Surrogate-model predictions

We ran surrogate HSE06 on Ga substituting for O paired with an O_i interstitial in Hf0.5Zr0.5O2 in hafnia's polar orthorhombic form, with Hf and Zr in alternate (001) planes and found that its binding energy (positive if they attract) (between neutral defects) is 3.32 eV. We ran estimated r2SCAN on Pd on the Si site paired with a Si vacancy in fluorite-type NiSi2 and found that its long-range migration barrier is 1.93 eV. We ran ML-predicted HSE06 on a nearest-neighbor pair of a F_i interstitial and Ga in place of one W atom in bulk 2H-WS2 and found that its Fermi-level-dependent binding energy at the valence band's top is 0.28 eV. We ran surrogate r2SCAN on the interstitial Sn atom in charge state +2 in θ-Al2O3 and found that its energy barrier for diffusion (excluding formation) is 1.12 eV. We ran ML-predicted HSE06 on migration of interstitial Co in Si (Fd-3m) (diamond-cubic, charge +3) and found that its kinetic barrier to long-range diffusion is 1.08 eV. We ran ML-HSE06 on Y on Hf's site next to a vacancy of Hf in monoclinic HfO2 (remark: shallow levels aren't counted) and found that its energy of the -3/-5 transition above the valence band top is 2.42 eV. We ran ML-HSE06 on a vacancy on the O site paired with a Cr interstitial in alpha-quartz SiO2 (remark: shallow levels aren't counted) and found that its position of the 0/-1 level above the VBM is 7.1 eV. When a B atom occupying a Mg site next to a Cu atom at an interstitial site in rock-salt MgO is calculated with ML-predicted HSE06, the defect-pair binding energy for B_Mg(0) + Cu_i(0) → B_Mg–Cu_i(0) is 3.46 eV. We ran ML-predicted HSE06 on Ti on Ga's site next to interstitial F in wurtzite GaN (P63mc) (remark: shallow levels aren't counted) and found that its transition level above valence band (+2/+1) is 0.23 eV. When Au(i) in the +2 charge state in rhombohedral LiTaO3 is calculated with ML-r2SCAN, the migration barrier is 1.55 eV. When tantalum at an indium site paired with a tungsten atom occupying an indium site in bixbyite In2O3 is calculated with ML-predicted HSE06, the charge-neutral pair binding energy is -0.84 eV. We ran ML-HSE06 on the Al-on-Si substitution paired with substitutional Te on the C site at nearest-neighbour distance in 3C-SiC and found that its association energy for Al_Si(-1) + Te_C(+2) → Al_Si–Te_C(+1) is 1.31 eV. We ran estimated HSE06 on one Fe atom in an interstitial position in the first coordination shell of one Ni atom in an interstitial position in zinc-blende SiGe (an ordered alloy) and found that its binding energy (Fermi level at the conduction band's bottom) is 0.26 eV. When a nearest-neighbor pair of an extra, interstitial Be atom and the S vacancy in molybdenite (MoS2) (P63/mmc) is calculated with ML-estimated HSE06 (remark: shallow levels aren't counted), the location of ε(+1/0) above the valence band edge is 0.4 eV. When hafnium migration by the interstitial mechanism in YF3 (Pnma) (orthorhombic, charge +2) is calculated with ML-predicted r2SCAN, the energy barrier for diffusion (excluding formation) is 1.59 eV. When mobile interstitial N in the +1 charge state in CdTe (F-43m) (zinc-blende) is calculated with estimated HSE06, the migration barrier is 0.98 eV. When an As atom occupying a P site paired with Mg in place of one In atom in zinc-blende InP (F-43m) is calculated with ML-HSE06, the binding energy for As_P(0) + Mg_In(-1) + h⁺ → As_P–Mg_In(0) is 0.18 eV. When the S_O-V_O pair in anatase TiO2 is calculated with ML-estimated HSE06, the binding energy (positive if they attract) (Fermi level at the host's own trapped hole's level) is -1.86 eV. We ran ML-HSE06 on a gallium vacancy beside substitutional phosphorus on the arsenic sublattice in CuAu-I ordered InGaAs2 (P-4m2) (an ordered alloy) (remark: shallow levels aren't counted) and found that its (-1/-2) level measured from the valence band maximum is 0.39 eV. We ran ML-predicted HSE06 on the 1NN complex of the Al_Ge substitutional defect with substitutional C on the O site in argutite (GeO2) and found that its complex binding energy, Al_Ge(-1) + C_O(-1) → Al_Ge–C_O(-2) is -1.03 eV. We ran ML-r2SCAN on Sn_i(0) in CaF2 (fluorite-type) and found that its long-range migration barrier is 0.82 eV. When Hf on Al's site next to Nb on Al's site in wurtzite AlN is calculated with ML-estimated HSE06 (remark: shallow levels aren't counted), the transition level above valence band (+1/0) is 4.33 eV. When the nearest-neighbour pair of an extra Cr atom between lattice sites and In at a site normally held by Sn in litharge-type SnO is calculated with estimated HSE06, the binding energy for all-neutral constituents is 1.19 eV. When Te on interstitial sites with charge +1 in orthorhombic Si2N2O is calculated with surrogate r2SCAN, the rate-limiting migration barrier is 0.8 eV. We ran ML-estimated HSE06 on Na at an interstitial site with the F interstitial as its nearest neighbour in bulk 2H-WSe2 and found that its energy gain upon F_i(-1) + Na_i(+1) → F_i–Na_i(0) is 0.54 eV. We ran ML-predicted HSE06 on the first-neighbour pair formed by a single Cd atom replacing Zn and the Zr_Zn substitutional defect in zinc-blende ZnSe and found that its binding energy of the pair in charge state +1 is 0.11 eV. When a Ni interstitial beside Ti on the Zn site in wurtzite ZnO is calculated with ML-predicted HSE06 (remark: shallow levels aren't counted), the ε(+4/+3) referenced to the valence band edge is 0.2 eV. When interstitial Se, q = +4 in ZrSiO4 (zircon-type) is calculated with ML-r2SCAN, the migration barrier is 1.81 eV. When substitutional N on the P site in the first coordination shell of a single Fe interstitial in zinc-blende GaP is calculated with estimated HSE06 (remark: shallow levels aren't counted), the +1/0 level relative to the VBM is 1.09 eV. When Pd substituting for C and the S_C substitutional defect side by side in cubic diamond (C) is calculated with ML-HSE06, the pair binding energy (Pd_C(0) + S_C(+1) → Pd_C–S_C(+1)) is 3.14 eV. We ran ML-predicted HSE06 on a single B atom replacing Hf in the first coordination shell of one Fe atom in place of a host Si atom in HfSiO4 (I41/amd) (remark: shallow levels aren't counted) and found that its -1/-2 thermodynamic level (from VBM) is 2.29 eV. When migration of interstitial Al in ZrO2 (P21/c) (monoclinic, charge -1) is calculated with estimated r2SCAN, the long-range migration barrier is 2.17 eV.